Estimates for ideal, clean interfaces

Calculations on cubic LaNi2 (100)/cubic TiRu (111) with surrogate r2SCAN+rVV10 yield a work of separation (WoS) of 3.68 J/m^2. Calculations on tetragonal Ir3Si (110)/cubic Mg3P2 (100) with surrogate r2SCAN+rVV10 (remark: this method failed a lab check: work of separation) yield a work of separation (WoS) of 2.8 J/m^2. Calculations on Pmn21 WTe2(001) on Pm-3m TiRu(110) with surrogate r2SCAN+rVV10 yield a work of separation (WoS) of 1.73 J/m^2. Calculations on hexagonal MoP (0001)/cubic MgAl2O4 (110) with surrogate r2SCAN+rVV10 (remark: this method failed a lab check: work of separation) yield a work of separation (WoS) of 1.72 J/m^2.